Values estimated by a neural network for materials that may not exist (not calculations).

With ML-r2SCAN, we obtain for the (20-21) YScAl2Si3 surface [P-62m] a work function φ of 4.01 eV.